Rough figures, taken from calculations and perturbed at random

[approximate HSE] 4H-silicon carbide, vacant Si site next to a F substitutional on C (Va_Si–F_C) (remark: v_Si can rearrange into a lower defect): binding energy of the complex (F_C⁰ + Va_Si⁻³ -> (F_C-Va_Si)⁻³, > 0 is attractive) = 4.67 eV
[approximate r²SCAN] Si2N2O (disilicon dinitride oxide) [#36], diffusion of interstitial As, orthorhombic, +1 charge state (remark: At the highest saddle the closed shell isn't the lowest electronic state; If the spin changes on the way, to 2 unpaired electrons, the barrier in r2SCAN could be as low as 0.53 eV; If the spin changes on the way, to 2 unpaired electrons, the barrier in HSE06 could be as low as 0.58 eV): migration energy along [0 0 1] = 0.95 eV
[approximate HSE] monoclinic gallium oxide, N substitutional on O next to a Ge substitutional on Ga (N_O–Ge_Ga) (remark: the host may rearrange around Ge_Ga–N_O(+3)): transition level ε(+3/+2) measured from the VBM = 0.5 eV
[approximate HSE] GaN (gallium nitride), F interstitial next to a Ca substitutional on Ga (F_i–Ca_Ga) (remark: Ca_Ga–F_i(0) can rearrange into a lower defect; Ca_Ga–F_i can rearrange into a lower defect; F_i can rearrange into a lower defect): binding energy of the complex (neutral defects, > 0 is attractive) = 1.37 eV
[approximate HSE] baddeleyite-type hafnium oxide, Si substitutional on Hf next to a Si substitutional on Hf (Si_Hf–Si_Hf): binding energy of the complex (Si_Hf⁰ + Si_Hf⁺¹ -> (Si_Hf-Si_Hf)⁺¹, > 0 is attractive) = 0.84 eV
[approximate HSE] MgO (magnesium oxide), O-vacancy-assisted migration of O-site F, +1 charge state (remark: At the highest saddle the closed shell isn't the lowest electronic state): energy barrier for three-dimensional migration = 4.2 eV
[approximate r²SCAN] Sc2O3 (scandium oxide) [#206], diffusion of interstitial Au, bixbyite, -1 charge state (remark: In r2SCAN a form with the displaced host atom further from the guest, or the host further rearranged, lies up to 0.8 eV below the lowest compact form): energy barrier for three-dimensional migration = 1.09 eV
[approximate HSE] BAs (boron arsenide) [#216], diffusion of interstitial Al, zinc-blende, +1 charge state (remark: In r2SCAN a form with the displaced host atom further from the guest, or the host further rearranged, lies up to 0.7 eV below the lowest compact form): energy barrier for three-dimensional migration = 0.62 eV
[approximate HSE] tetragonal SrTiO3 [I4/mcm], Nb on Ti's site next to a vacancy of Sr (remark: sensitive to the host's soft mode; the perfect host can distort, which the reference lacks): binding energy of the complex (Nb_Ti⁺¹ + Va_Sr⁻² -> (Nb_Ti-Va_Sr)⁻¹, > 0 is attractive) = 0.33 eV
[approximate HSE] ZnS [F-43m], Ni migration by the vacancy mechanism, zinc-blende, on Zn's site, paired with a vacancy of Zn, charge -2, unpaired electrons: 2: energy barrier for three-dimensional migration = 1.15 eV
[approximate HSE] ordered Hf0.5Zr0.5O2 [#7], La substitutional on Hf next to a F substitutional on O (La_Hf–F_O), ordered alloy: binding energy of the complex (F_O⁺¹ + La_Hf⁻¹ -> (F_O-La_Hf)⁰, > 0 is attractive) = 0.14 eV
[approximate HSE] m-zirconia, Ga substitutional on Zr next to a Ga substitutional on Zr (Ga_Zr–Ga_Zr): binding energy of the complex (Ga_Zr⁰ + Ga_Zr⁰ -> (Ga_Zr-Ga_Zr)⁰, > 0 is attractive) = 1.28 eV
[approximate HSE] alpha-alumina, N substitutional on O next to a Mg substitutional on Al (N_O–Mg_Al): transition level ε(+1/0) measured from the VBM = 1.5 eV
[approximate HSE] rhombohedral lanthanum aluminate, oxygen–aluminum divacancy (Va_O–Va_Al): binding energy of the complex (Va_Al⁻³ + Va_O⁺² -> (Va_Al-Va_O)⁻¹, > 0 is attractive) = 2.27 eV
[approximate HSE] zinc-blende GaAs [F-43m], As on Ga's site: transition level ε(+1/0) measured from the VBM = 1.73 eV
[approximate HSE] InGaZnO4 (IGZO) [#10], vacant In site next to an Al substitutional on Zn (Va_In–Al_Zn), ordered alloy (remark: Al_Zn–v_In can rearrange into a lower defect): transition level ε(-1/-2) measured from the VBM = 1.59 eV
[approximate HSE] α-quartz germanium dioxide [#152], H interstitial next to a F substitutional on O (H_i–F_O): binding energy of the complex (F_O⁻¹ + H_i⁺¹ -> (F_O-H_i)⁰, > 0 is attractive) = 1.04 eV
[approximate HSE] 2H-WSe2 [P63/mmc], Se vacancy: transition level ε(0/-1) measured from the VBM = 1.31 eV
[approximate r²SCAN] ZnO (zinc oxide), diffusion of interstitial Fe, +2 charge state, unpaired electrons: 4: migration barrier within the (0 0 1) plane = 0.14 eV
[approximate HSE] α-quartz silica, Li interstitial next to a C substitutional on Si (Li_i–C_Si) (remark: C_Si–Li_i can rearrange into a lower defect): transition level ε(0/-1) measured from the VBM = 5.82 eV
[approximate HSE] cubic yttrium oxide [#206], N substitutional on O next to a Hf substitutional on Y (N_O–Hf_Y) (remark: at or just beyond a band edge in HSE06): transition level ε(-1/-2) measured from the VBM = 6.05 eV
[approximate r²SCAN] ZnSe (zinc selenide), diffusion of interstitial Sb, +3 charge state: energy barrier for three-dimensional migration = 0.22 eV
[approximate HSE] Si (silicon), Na interstitial next to a substitutional Pt dopant (Na_i–Pt_Si): transition level ε(0/-1) measured from the VBM = 1.14 eV
[approximate HSE] ordered Si0.5Ge0.5 [#216], diffusion of interstitial Cu, ordered zinc-blende, neutral, unpaired electrons: 1 (remark: At the lowest form or the saddle a carrier is only weakly bound, and spreads over much of the supercell; The lowest form's or the saddle's largest moves, in the smaller cell and then in HSE06, add up to over 0.8 Å, so HSE06's value is less sure): energy barrier for three-dimensional migration = 0.43 eV